Machine-learning estimates for real and hypothetical materials.

| crystal | method | remark | work of separation [J/m²] |
|---|---|---|---|
| MgO(100)/RbDyS<sub>2</sub>(10-14) | ML-r²SCAN+rVV10 | this method failed a lab check | 0.50 |
| β-MoTe<sub>2</sub>(001)/SrO(100), coincidence cell 2 | ML-r²SCAN+rVV10 | this method failed a lab check | 0.40 |
| FeP<sub>2</sub>(010)/Hf(0001) | ML-r²SCAN+rVV10 | this method failed a lab check | 4.08 |
| Mo<sub>3</sub>Al<sub>2</sub>C(110)/CrSb(10-10) | ML-r²SCAN+rVV10 | this method failed a lab check | 2.53 |
| GdScO<sub>3</sub>(001)/Ca<sub>2</sub>Ta<sub>2</sub>O<sub>7</sub>(110) | ML-r²SCAN+rVV10 | this method failed a lab check | 1.28 |
| Fm-3m CaS(100) on Fm-3m TiN(100) | ML-r²SCAN+rVV10 | this method failed a lab check | 0.67 |
| I4/mmm Ba2ZrS4(001) on P-3m1 Ba3MgNb2O9(11-20) | ML-r²SCAN+rVV10 | this method failed a lab check | 0.82 |
| I4/mcm CuAl2(110) on I-42d CuInS2(110) | ML-r²SCAN+rVV10 | this method failed a lab check | 1.23 |
| PdTe(0001)/InSe(0001) (P6<sub>3</sub>/mmc) | ML-r²SCAN+rVV10 | this method failed a lab check | 0.38 |
| NiTiO<sub>3</sub>(0001)/YbHg(110) | ML-r²SCAN+rVV10 | this method failed a lab check | 2.55 |
| cubic HfO<sub>2</sub>(110)/Rb<sub>2</sub>SnCl<sub>6</sub>(100) | ML-r²SCAN+rVV10 | this method failed a lab check | 0.38 |
| CoSi(100)/LaRu<sub>2</sub>(111) | ML-r²SCAN+rVV10 | this method failed a lab check | 3.05 |
| Pt(111)/GeSe(100) | ML-r²SCAN+rVV10 | this method failed a lab check | 1.79 |
| CaPtO<sub>3</sub>(110)/Ta<sub>2</sub>O<sub>5</sub>(110) | ML-r²SCAN+rVV10 | this method failed a lab check | 1.99 |
| PtSi(100)/CdCN<sub>2</sub>(01-12) | ML-r²SCAN+rVV10 | this method failed a lab check | 1.29 |
| cubic CdS(110)/triclinic HfZrO<sub>4</sub>(110) [baddeleyite (110)] | ML-r²SCAN+rVV10 | this method failed a lab check | 0.81 |
| YSe(100)/Gd<sub>2</sub>Ti<sub>2</sub>O<sub>7</sub>(110) | ML-r²SCAN+rVV10 | this method failed a lab check | 1.06 |
| VNi<sub>3</sub>(001)/K<sub>2</sub>PdCl<sub>6</sub>(111) | ML-r²SCAN+rVV10 | this method failed a lab check | 2.13 |
| Nb<sub>2</sub>Se<sub>3</sub>(10-1)/Sb<sub>2</sub>S<sub>3</sub>(100) | ML-r²SCAN+rVV10 | this method failed a lab check | 0.29 |
| Th(111)/CaSO<sub>4</sub>(001), coincidence cell 3 | ML-r²SCAN+rVV10 | this method failed a lab check | 0.61 |
| TiN(100)/Cr<sub>3</sub>Si(110) | ML-r²SCAN+rVV10 | this method failed a lab check | 3.18 |
| Ir<sub>2</sub>Si(001)/La<sub>2</sub>Hf<sub>2</sub>O<sub>7</sub>(110) | ML-r²SCAN+rVV10 | this method failed a lab check | 1.11 |
| I4/mmm VNi3(112) on R-3m Ba2NF(0001) | ML-r²SCAN+rVV10 | this method failed a lab check | 1.25 |
| ZrS<sub>2</sub>(0001)/TiO<sub>2</sub>(101) (P4<sub>2</sub>/mnm) | ML-r²SCAN+rVV10 | this method failed a lab check | 0.39 |
| Y<sub>2</sub>C(0001)/CsS(010), coincidence cell 2 | ML-r²SCAN+rVV10 | this method failed a lab check | 1.42 |
| P-4m2 InGaP2(001) [zincblende (100)] on Pmn21 WTe2(001) | ML-r²SCAN+rVV10 | this method failed a lab check | 0.38 |
| SiC(100) (F-43m)/TbN(100), coincidence cell 2 | ML-r²SCAN+rVV10 | this method failed a lab check | 2.60 |
| ScPt<sub>3</sub>(111)/cubic NbN(100) | ML-r²SCAN+rVV10 | this method failed a lab check | 2.78 |
| FeRh(110)/Ba<sub>2</sub>NF(10-14) | ML-r²SCAN+rVV10 | this method failed a lab check | 1.55 |
| NbSi<sub>2</sub>(0001)/ZnTe(110) | ML-r²SCAN+rVV10 | this method failed a lab check | 1.10 |
| Pm-3m Sr3BiN(110) on I-42d CaGeN2(100) | ML-r²SCAN+rVV10 | this method failed a lab check | 1.65 |
| Pt<sub>3</sub>Te<sub>4</sub>(0001)/Ba<sub>3</sub>In<sub>2</sub>O<sub>6</sub>(001) | ML-r²SCAN+rVV10 | this method failed a lab check | 0.42 |